| crystal | theory | remark | valence offset (film less substrate) [eV] |
|---|---|---|---|
| R-3c Al2O3(01-12) on R-3 ZnTiO3(10-14) | ML-r2SCAN+rVV10 with HSE06 band edges | - | -0.1 |
| CsF (110)/RbTmO2 (10-14) stack | ML-r2SCAN+rVV10 with HSE06 band edges | 4f levels left out | -2.9 |
| P42/nmc ZrO2(001) on F-43m ZnSe(110) | ML-r2SCAN+rVV10 with HSE06 band edges | - | -3.0 |
| hexagonal MoS2 (0001)/SrCN2 (11-20) stack | ML-r2SCAN+rVV10 with HSE06 band edges | - | -0.4 |
| Pnma BaI2(001) on I41/amd YVO4(110) | ML-r2SCAN+rVV10 with HSE06 band edges | - | 2.7 |
| R-3m KYS2(0001) on P41212 MgAs4(100), fit 2 | ML-r2SCAN+rVV10 with HSE06 band edges | - | -0.8 |
| LaFeO3 (100)/SiS2 (010) stack | ML-r2SCAN+rVV10 with HSE06 band edges | - | 0.6 |
| ferroelectric orthorhombic ZrO2 (100)/tetragonal GeO2 (100) stack | ML-r2SCAN+rVV10 with HSE06 band edges | - | -0.1 |
| P-4m2 Ga2AsP(112) [zincblende (110)] on R-3m Bi2Te2Se(0001) | ML-r2SCAN+rVV10 with HSE06 band edges | - | 0.2 |
| SrMg2As2 (0001)/CoF2 (100) stack | ML-r2SCAN+rVV10 with HSE06 band edges | - | 2.8 |
| HfSe3 (10-1)/Gd3GaO6 (110) stack | ML-r2SCAN+rVV10 with HSE06 band edges | 4f levels left out | 2.3 |
| I4/mcm Ba3SiO5(112) on P21/c SrBiO3(010) | ML-r2SCAN+rVV10 with HSE06 band edges | - | -0.4 |